Q: What does ML-HSE06 + spin-orbit coupling give for InGaAs (In fraction 0.875)/InAlSb (In fraction 0.0625) on InP(001) (remark: this method failed a lab check)?
A: The electron barrier from the first layer into the second is 1.0 eV.

Task: estimate the ML-DFT-r2SCAN result for Al<sub>4</sub>SeS<sub>8</sub> (space group No. 216) (remark: without LO-TO splitting).
Answer: highest zone-center phonon 418 cm-1